Estimated by a model fitted to DFT

Within estimated HSE06, the complex formed by Li at an interstitial site and Lu incorporated on the Hf sublattice in HfO2 [Pca2_1] is found to have a complex binding energy (isolated defects minus complex) for Lu_Hf⁻ + Li_i⁺ → (Lu_Hf–Li_i)⁰ of 0.28 eV.
The complex formed by Na at an interstitial site and N incorporated on the O sublattice in sapphire (Al2O3) was studied in surrogate HSE06, where its complex binding energy (isolated defects minus complex) for neutral defects equals 5.79 eV.